formula	symmetry	case	method	remark	acceptor ionization energy (0/-) [eV]
La₂YCuS₅	Pnma, orthorhombic	vacancy on the sulfur sublattice	ML-DD-RSH-CAM	further charges may be stable	2.00